{"formula": "CaHfSi2Se6", "sg": "R3", "case": "neutral selenium vacancy, Se-rich conditions", "xc": "ML-HSE06+D3", "E_f [eV]": 2.88}
{"formula": "Th5AsSe4", "sg": "Immm", "case": "neutral thorium vacancy, Th-rich conditions", "xc": "ML-r²SCAN", "E_f [eV]": 0.89}